Approximate values from a learned model for real and hypothetical materials (not simulated directly).

P21/c La2SiO5(10-1) on R-3c AlF3(01-12)
functional: ML-r²SCAN+rVV10
remark: this method failed a lab check
ideal work of separation (W_sep): 1.05 J/m²

ScTi2Fe2MoC6 (R3m)
functional: ML-DFT (r2SCAN)
bulk modulus B0: 248 GPa

BaInCl5 (Immm)
functional: ML-DFT (r2SCAN)
predicted E_gap: 3.25 eV

KNa2NiO2 (I4/mmm)
functional: ML-DFT (r2SCAN)
r2SCAN high-frequency relative permittivity: 3.51

amorphous Si0.67B0.23Zr0.1O1.44N0.3
functional: ML-r²SCAN+rVV10
remark: a learned potential made the glass
Young's modulus: 76 GPa

Hg3TeSe2 (Cc)
functional: ML-r²SCAN+rVV10
remark: without LO-TO splitting
top zone-centre optical mode: 175 cm⁻¹

Na2PtTe2 (Cmc21)
functional: ML-r²SCAN+rVV10
shear modulus G: 12.0 GPa

amorphous Si0.53La0.47O1.49N0.18
functional: an ML model of a learned potential
mass per unit volume: 4.55 g/cm^3

bilayer InOCl
functional: ML-r²SCAN+rVV10
remark: this method failed a lab check
work of adhesion (Wad): 0.211 J/m²

Nb2SbO6F (Imma)
functional: ML-r²SCAN+rVV10
conduction-band effective mass: 0.89 m_0

cubic AlAs(110)/orthorhombic MoO3(100) heterojunction
functional: ML-r²SCAN+rVV10 with HSE06 band edges
valence band discontinuity ΔEv (positive if higher in the film): 2.49 eV

ZrTi2N (Cmmm), (100) surface
functional: ML-RPBE
RPBE adsorption energy of HCOO: -3.28 eV

Hf2ZrTe3O3 (P1)
functional: ML-r²SCAN+rVV10
E_form: -2.39 eV per atom

interface of In0.25Ga0.75As0.8125P0.1875 with Al0.75Ga0.25As0.8125P0.1875 (substrate: GaAs(110))
functional: ML-HSE06 + SOC
remark: this method failed a lab check
conduction band discontinuity ΔEc (positive if higher in the second layer): 0.27 eV

amorphous Zr54Ca46 oxynitride with 43% N
functional: ML-r²SCAN+rVV10
remark: a learned potential made the glass
Young's modulus: 102 GPa

Ga (R-3m), dilute Ba dopant
functional: ML-r²SCAN+rVV10
enthalpy of dissolution of the solute from its elemental form: 1.31 eV